Surrogate-model predictions

| Compound | Functional | Remark | W_sep [J/m²] |
|---|---|---|---|
| Fm-3m Ag(111) on Fm-3m BaO(100) | ML-estimated r2SCAN+rVV10 | this method failed a lab check: work of separation | 0.63 |
| spinel MgSc2S4(100) deposited on monoclinic Ga4GeO8(20-1) | ML-estimated r2SCAN+rVV10 | - | 1.45 |
| trigonal Sc2C(0001) deposited on trigonal Ti2O(01-11) | ML-estimated r2SCAN+rVV10 | - | 2.45 |
| P6/mmm MgB2(10-10) on F-43m BeS(111)B | ML-estimated r2SCAN+rVV10 | this method failed a lab check: work of separation | 2.39 |
| pyrite-type PdAs2(110) deposited on face-centered cubic Au(100) | ML-estimated r2SCAN+rVV10 | - | 1.81 |
| trigonal CuScS2(11-20) deposited on cubic PbSe(100) | ML-estimated r2SCAN+rVV10 | - | 0.91 |
| orthorhombic BaAu2P4(001) deposited on tetragonal SrAu2O4(112) | ML-estimated r2SCAN+rVV10 | - | 2.22 |
| FeB-type ZrGe(001) deposited on SnSe(100) (Pnma) | ML-estimated r2SCAN+rVV10 | this method failed a lab check: work of separation | 0.84 |
| tetragonal Ni3P(100) deposited on cubic CoAl(100) | ML-estimated r2SCAN+rVV10 | - | 4.66 |
| monoclinic Li3TaO4(001) deposited on cubic CrN(100) | ML-estimated r2SCAN+rVV10 | - | 2.91 |
| Cmcm BaPd(010) on Pm-3m AuZn(110) | ML-estimated r2SCAN+rVV10 | - | 1.48 |
| I4/mcm Mo2B(211) on P4/mmm CuAu(110) | ML-estimated r2SCAN+rVV10 | - | 3.36 |
| cubic TaN(100) deposited on MoSi2-type OsAl2(101) | ML-estimated r2SCAN+rVV10 | this method failed a lab check: work of separation | 3.41 |
| B3 BeTe(110) deposited on tetragonal Bi2O2Te(103) | ML-estimated r2SCAN+rVV10 | - | 0.66 |
| TiAl3-type NbGa3(112) deposited on cubic CoSi2(110) | ML-estimated r2SCAN+rVV10 | - | 2.81 |
| Sn(100) on ZrO2(001) (baddeleyite structure) | ML-estimated r2SCAN+rVV10 | this method failed a lab check: a work of adhesion's change between two substrates | 0.62 |